At the ML model of a learned potential level, amorphous Sb23Ga23Te49Si5 shows a density of 5.4 g/cm³. According to ML-DFT-r2SCAN, SrGa₇Te₄Mo₂ in F4̄3m has a plasma frequency of 1.8 eV. According to ML-r2SCAN+rVV10, Si₂SeO₃ in P3m1 has a bulk modulus B of 33 GPa. According to ML-r2SCAN+U, Ca14Ti13H4O38 in Pm has an electron effective mass m* of 2.5 mₑ.